Surrogate-model predictions

Im-3m W(110) on R-3m LaCuO2(01-12) | estimated r2SCAN+rVV10 (remark: this method failed a lab check: work of separation) | W_sep 1.87 J/m^2
hexagonal Mo2GaC (10-12) on ζ-Fe2N-type W2C (101) | estimated r2SCAN+rVV10 | W_sep 4.77 J/m^2
cubic ScAl3 (100) on body-centered cubic Nb (111) | estimated r2SCAN+rVV10 | W_sep 3.56 J/m^2
TaN (10-10) [P-62m] on cubic Mo3Ga (100) | estimated r2SCAN+rVV10 | W_sep 5.08 J/m^2
trigonal PtSe2 (0001) on cubic Nb3Sn (111) | estimated r2SCAN+rVV10 | W_sep 2.33 J/m^2
orthorhombic NbB (001) on B1 TbTe (100) | estimated r2SCAN+rVV10 | W_sep 2.03 J/m^2
trigonal Ag2F (01-11) on rutile-type RuO2 (110) | estimated r2SCAN+rVV10 | W_sep 1.8 J/m^2
orthorhombic Ir2Si (001) on cubic Ar (100) | estimated r2SCAN+rVV10 (remark: this method failed a lab check: work of separation) | W_sep 0.22 J/m^2
cubic BaMoO3 (100) on monoclinic As2S3 (010) | estimated r2SCAN+rVV10 (remark: this method failed a lab check: work of separation) | W_sep 0.81 J/m^2
trigonal Ta2C (0001) on orthorhombic Ag2BaSnS4 (010) | estimated r2SCAN+rVV10 (remark: this method failed a lab check: work of separation) | W_sep 2.67 J/m^2
monoclinic Ta2Te3 (20-1) on cubic PrN (100) | estimated r2SCAN+rVV10 (remark: this method failed a lab check: work of separation) | W_sep 0.61 J/m^2
film of Re (0001) on Ta3N5 (011) | estimated r2SCAN+rVV10 (remark: this method failed its lab check) | W_sep 2.07 J/m^2